Neural-network predictions for materials that may not exist (not calculations):

ML-r2SCAN run on Hf2PdIn2 [Immm] finished: reflectance (650 nm) = 51.4 %
ML-r2SCAN+U shifted to the HSE06 gap run on SmHo2CoCl3O4 [#141] finished: birefringence at 589 nm = 0.035
ML-r2SCAN run on K2Y2Be7CoPd2 [#189] finished: elastic constant (C33) = 61 GPa
ML-r2SCAN run on Ca2PdNiAl4 [#139] finished: reflectance (dip in reflectance) = 47.6 %
ML-r2SCAN run on SnNi4 [#71] finished: sunlight absorbed by an opaque piece = 35.8 %
ML-r2SCAN run on Sc15Mn10Al3In2Se40 [#164] finished: hole density of states mass = 3.64 m_e
ML-r2SCAN+rVV10 run on K3Sc3SnS8 [#166] finished: estimated band gap with spin-orbit coupling = 0.92 eV
ML-r2SCAN run on Ba2FeCoB4Ir2 [I-4m2] finished: rms Fermi velocity = 3.06 ×10⁵ m/s
ML-r2SCAN run on K2B12H12 [#202] finished: Poisson ratio = 0.284
ML-r2SCAN+rVV10 with HSE06 band edges run on Fd-3m ZrW2(100) on R-3m KLaO2(0001), fit 4 (remark: this method failed a lab check) finished: hole barrier = 1.20 eV
ML-r2SCAN with spin–orbit coupling run on C6H6AgNiSe4 [P21/c] finished: conduction spin splitting = 0.0 meV
ML-r2SCAN with HSE06 band edges run on MgAu deposited on Ga2AsSb(110) (remark: this method failed a lab check) finished: hole barrier = 0.23 eV
ML-r2SCAN with spin–orbit coupling run on K2Hg3Pb2S8 [#41] finished: valence spin splitting = 0.95 meV
ML-r2SCAN run on LaY7Sc2 [#71] finished: unscreened plasma energy of free electrons = 2.08 eV
ML-r2SCAN run on Ti4Sc3Sn [#150] finished: interband ε2 (2 eV) = 20.7
ML-r2SCAN+rVV10 run on Ni(001)/NbC(001) (rock salt type) stack (remark: this method failed a lab check) finished: contact angle = 79 degrees
ML-r2SCAN+U run on PbFeSi4O10 [#129] finished: electron mass (in the ab plane) = 0.87 m_e
ML-HSE06 run on Sr2SnSe3 [#164] finished: estimated band gap with spin-orbit coupling = 1.90 eV
ML-r2SCAN run on Ba2OF2 [#137] finished: highest polar longitudinal frequency = 418 cm-1
ML-r2SCAN run on AgVF6 [P-31c] finished: electron density of states mass = 19.0 m_e
ML-r2SCAN run on MgScRhPt [F-43m] finished: absorption of a small sphere in water (400 to 700 nm) = 25.4 μm²/μm³
ML-r2SCAN run on InZrTaO6 [#163] finished: vibrational free energy (1000 K) = -218 meV/atom
ML-r2SCAN+rVV10 run on I-43d Bi4Ge3O12(100) on Pm-3m TmAu(100) finished: shortest distance across = 2.14 Å
ML-r2SCAN+rVV10 with HSE06 band edges run on Fe2O3(0001)/SiC2N4(110) junction finished: conduction offset (film less substrate) = -1.09 eV